{"formula": "MgFe2NiC", "sg": "P4/mmm", "case": "(112) surface", "xc": "ML-DFT (r2SCAN)", "workfunction [eV]": 4.4}
{"formula": "FeAsO", "sg": "No. 14", "xc": "ML-r2SCAN+rVV10", "r2SCAN-BTE orientationally averaged lattice thermal conductivity at 300 K in the isotopically pure limit [W/(m K)]": 9}
{"formula": "BaSrCa₂Ag₁₃Sn", "sg": "No. 65", "xc": "ML-DFT (r2SCAN)", "ρ(300 K) [micro-ohm cm]": 21}
{"formula": "Sc2OsAu", "sg": "Fm-3m", "xc": "ML-r2SCAN+rVV10", "incompressibility [GPa]": 155}
{"formula": "cubic barium zirconate (100)/orthorhombic MgTe₂O₅(001) interface", "xc": "ML-r2SCAN+rVV10", "remark": "this method failed a lab check", "ideal work of separation [J m-2]": 1.0}
{"formula": "a-B₀.₅₄P₀.₄₆O₀.₉₆N₀.₆₇", "xc": "ML-r2SCAN+rVV10", "remark": "a learned potential made the glass", "E [GPa]": 86}
{"formula": "cubic zirconium carbide (100)/orthorhombic barium metaniobate (021) contact", "xc": "ML-r2SCAN+rVV10 with HSE06 band edges", "remark": "this method failed a lab check", "electron barrier height [eV]": 0.5}
{"formula": "LaZr on amorphous HfO2", "xc": "ML-DFT (r2SCAN)", "remark": "a learned potential made the glass; this method failed a lab check", "effective work function of the metal on the dielectric [eV]": 3.3}
{"formula": "a-Ga₂O₃–GeO₂–P₂O₅–B₂O₃ (30.6 mol% Ga₂O₃, 50.7 mol% GeO₂, 11.9 mol% P₂O₅, 6.7 mol% B₂O₃)", "xc": "ML-r2SCAN+rVV10", "remark": "a learned potential made the glass", "mass density (ρ) [g/cm3]": 3.8}
{"formula": "VIn12CuZn2", "sg": "P4/mmm", "case": "(110) surface", "xc": "ML-DFT (r2SCAN)", "surface energy [J m-2]": 0.5}
{"formula": "aluminum nitride (0001) with a LaZn overlayer", "xc": "ML-DFT (r2SCAN)", "areal energy density of the interface [J m-2]": 1.3}
{"formula": "MoAu–a-HfO₂ interface", "xc": "ML-DFT (r2SCAN)", "remark": "a learned potential made the glass", "unrelaxed W_ad [J m-2]": 1.2}